Machine-learning estimates, not calculations

We ran ML-HSE06 on a defect pair of an yttrium substitutional on hafnium and an indium substitutional on hafnium in baddeleyite-type HfO2 (remark: shallow levels aren't counted) and found that its (+1/0) level relative to the valence band maximum is 0.28 eV.